GdBS$_{3}$ [Pna2$_{1}$, #33] by ML-r2SCAN shifted to the HSE06 gap -> birefringence at long wavelengths 0.084
Mg$_{2}$InMoO$_{6}$ [P2$_{1}$/c, #14] by ML-r2SCAN+U shifted to the HSE06 gap -> birefringence at long wavelengths 0.123
Mg14MnCaO16 [Pmmm] by ML-r2SCAN+U shifted to the HSE06 gap -> birefringence at long wavelengths 0.0128
BaSnTe2 [P21/c] by ML-r2SCAN+rVV10 shifted to the HSE06 gap -> birefringence at long wavelengths 0.227
α-NaFeO2-type KBiSe$_{2}$ by ML-r2SCAN+rVV10 shifted to the HSE06 gap -> birefringence at long wavelengths 0.29
ZrZn$_{2}$P$_{2}$N$_{6}$ [C2/c, #15] by ML-r2SCAN shifted to the HSE06 gap -> birefringence at long wavelengths 0.137
C$_{9}$H$_{13}$Cl$_{2}$CoAsS$_{2}$ [P-1, #2] by ML-r2SCAN+rVV10 shifted to the HSE06 gap -> birefringence at long wavelengths 0.154
(O$_{12}$H$_{14}$N$_{2}$)Cl$_{2}$ [P-1, #2] by ML-r2SCAN+rVV10 shifted to the HSE06 gap -> birefringence at long wavelengths 0.071